Estimated by a model fitted to DFT

formula & functional & work of interfacial separation [J/m^2] \\
\hline
Pbcn V2C(110) on a Pm-3m LiTl(100) substrate & ML-r²SCAN+rVV10 & 2.57 \\